# A fitted model's guesses for materials that may not exist

| Compound | Space group | System | Theory | Result |
|---|---|---|---|---|
| SrCaAg2Ge4O12 | Cmm2, #35 | absolute temperature 300 K | ML-r²SCAN | monoisotopic lattice thermal conductivity 2.13 W m⁻¹ K⁻¹ |
| Ba2Sr2ZnHgTe6 | Pnma, #62 | absolute temperature 300 K | ML-r²SCAN+rVV10 | monoisotopic lattice thermal conductivity 0.50 W m⁻¹ K⁻¹ |
| FrMgSb | P63/mmc | at 300 K | ML-r²SCAN | monoisotopic lattice thermal conductivity 2.00 W m⁻¹ K⁻¹ |
| Li3CuBeS3 | Cm, #8 | absolute temperature 300 K | ML-r²SCAN+rVV10 | monoisotopic lattice thermal conductivity 2.88 W m⁻¹ K⁻¹ |
| Mg6NiMnO8 | P4/mmm, #123 | absolute temperature 300 K | ML-r²SCAN+U | monoisotopic lattice thermal conductivity 27.4 W m⁻¹ K⁻¹ |
| LaPuS3 | Pnma | at 300 K | ML-r²SCAN | monoisotopic lattice thermal conductivity 1.90 W m⁻¹ K⁻¹ |
| Ba8La15TiO32 | C2/m, #12 | absolute temperature 300 K | ML-r²SCAN | monoisotopic lattice thermal conductivity 2.07 W m⁻¹ K⁻¹ |
| Ca3Al2As4 | Pnnm, #58 | absolute temperature 300 K | ML-r²SCAN | monoisotopic lattice thermal conductivity 3.6 W m⁻¹ K⁻¹ |
| TmFeTeO6 | P-31c, #163 | absolute temperature 300 K | ML-r²SCAN+U | monoisotopic lattice thermal conductivity 9.2 W m⁻¹ K⁻¹ |
| Ca2Al4Ge5O18 | Cccm | - | ML-r²SCAN | isotopically pure average lattice thermal conductivity at 300 K (r2SCAN, BTE) 4.5 W m⁻¹ K⁻¹ |
| Ca2Si3O8 | P-1, #2 | - | ML-r²SCAN | isotopically pure average lattice thermal conductivity at 300 K (r2SCAN, BTE) 2.93 W m⁻¹ K⁻¹ |
| Al6ZnTc2Hg3O20 | P21/c, #14 | absolute temperature 300 K | ML-r²SCAN | monoisotopic lattice thermal conductivity 1.85 W m⁻¹ K⁻¹ |
| AlSeS | P42/m, #84 | absolute temperature 300 K | ML-r²SCAN+rVV10 | monoisotopic lattice thermal conductivity 6.0 W m⁻¹ K⁻¹ |
| CsKAgNbS4 | C2/c, #15 | absolute temperature 300 K | ML-r²SCAN | monoisotopic lattice thermal conductivity 0.37 W m⁻¹ K⁻¹ |
| BaAgMoTe3 | P21/m, #11 | absolute temperature 300 K | ML-r²SCAN+rVV10 | monoisotopic lattice thermal conductivity 1.09 W m⁻¹ K⁻¹ |
| CuCdAlTe3 | P-3m1, #164 | - | ML-r²SCAN+rVV10 | isotopically pure average lattice thermal conductivity at 300 K (r2SCAN, BTE) 2.79 W m⁻¹ K⁻¹ |
| Ga7AlSi8O28 | P1, #1 | temperature: 300 | ML-r²SCAN | isotopically pure average lattice thermal conductivity at 300 K (r2SCAN, BTE) 10.6 W m⁻¹ K⁻¹ |
| Sr2Cu(TaO4)2 | C2/m, #12 | absolute temperature 300 K | ML-r²SCAN | monoisotopic lattice thermal conductivity 4.1 W m⁻¹ K⁻¹ |
| HgNbF6 | R-3, #148 | absolute temperature 300 K | ML-r²SCAN+U | monoisotopic lattice thermal conductivity 0.68 W m⁻¹ K⁻¹ |
| LaCuTe2 | P2/m, #10 | - | ML-r²SCAN+rVV10 | isotopically pure average lattice thermal conductivity at 300 K (r2SCAN, BTE) 2.10 W m⁻¹ K⁻¹ |
| Ga2Sn2Se5 | Pna21, #33 | temperature: 300 | ML-r²SCAN+rVV10 | isotopically pure average lattice thermal conductivity at 300 K (r2SCAN, BTE) 1.02 W m⁻¹ K⁻¹ |
| Li2Zn3Ge3P4S4 | P-4, #81 | temperature: 300 | ML-r²SCAN | isotopically pure average lattice thermal conductivity at 300 K (r2SCAN, BTE) 15.4 W m⁻¹ K⁻¹ |
| Y9NiTaMo5O32 | P2, #3 | temperature: 300 | ML-r²SCAN | isotopically pure average lattice thermal conductivity at 300 K (r2SCAN, BTE) 2.19 W m⁻¹ K⁻¹ |
| Na3AuO2 | Ibam, #72 | temperature: 300 | ML-r²SCAN | isotopically pure average lattice thermal conductivity at 300 K (r2SCAN, BTE) 3.9 W m⁻¹ K⁻¹ |
| Li3SiSnSbS6 | Pc, #7 | absolute temperature 300 K | ML-r²SCAN | monoisotopic lattice thermal conductivity 1.22 W m⁻¹ K⁻¹ |
| SrCaNbTlO6 | P21/c, #14 | absolute temperature 300 K | ML-r²SCAN | monoisotopic lattice thermal conductivity 2.19 W m⁻¹ K⁻¹ |
| Tl2Rb14Pb3O14 | Immm, #71 | absolute temperature 300 K | ML-r²SCAN | monoisotopic lattice thermal conductivity 0.66 W m⁻¹ K⁻¹ |
| HgBeTe2 | I-42d, #122 | - | ML-r²SCAN | isotopically pure average lattice thermal conductivity at 300 K (r2SCAN, BTE) 1.70 W m⁻¹ K⁻¹ |
| GePd2O6 | P-31m, #162 | absolute temperature 300 K | ML-r²SCAN+rVV10 | monoisotopic lattice thermal conductivity 53 W m⁻¹ K⁻¹ |
| Ag2MgIn2S5 | C2221, #20 | - | ML-r²SCAN+D4 | isotopically pure average lattice thermal conductivity at 300 K (r2SCAN, BTE) 0.87 W m⁻¹ K⁻¹ |
| Li6Cd5SnSb4 | I-4 | at 300 K | ML-r²SCAN | monoisotopic lattice thermal conductivity 1.47 W m⁻¹ K⁻¹ |
| InY2N3 | Cmc21, #36 | absolute temperature 300 K | ML-r²SCAN | monoisotopic lattice thermal conductivity 21.8 W m⁻¹ K⁻¹ |